- amorphous SiO2/HfO2 with an oxide layer of 50% Lu and 50% Cs, at 10.9×10¹⁴ cations/cm²: ML-r2SCAN meta-GGA (remark: a learned potential made the glass; this method failed a lab check; the HfO2 is largely crystalline) threshold voltage shift -1.09 V
- La₆SiTePbO₁₅ in I4̄2m: ML-r2SCAN meta-GGA high-frequency dielectric constant 4.4
- LaHfSe₂ in P4/mmm: ML-DFT (PBEsol) shear modulus 41 GPa
- NaCoCl₃ in P6₃/mmc: ML-r2SCAN+U+rVV10 E_form -1.4 eV atom⁻¹
- interface of SrZrₓSn₁₋ₓO₃ (x = 0.75) with LaScO₃, pseudomorphic on SrZr₀.₂₅Sn₀.₇₅O₃(001): an ML model of a dielectric-dependent hybrid with spin–orbit coupling (remark: this method failed a lab check) valence band offset (first layer relative to the second layer) -0.6 eV
- interface of InAs with In₀.₅₆₂₅Al₀.₁₈₇₅Ga₀.₂₅As, pseudomorphic on GaAs(001): ML-HSE06 with spin–orbit coupling (remark: this method failed a lab check) conduction band offset (second layer relative to the first layer) 0.4 eV
- amorphous Se₀.₅₁Si₀.₃As₀.₁₉: ML-r2SCAN+rVV10 (remark: a learned potential made the glass) Young's modulus 17 GPa
- Sc₂RhGeSi in P4̄m2: ML-r2SCAN meta-GGA shear modulus 58 GPa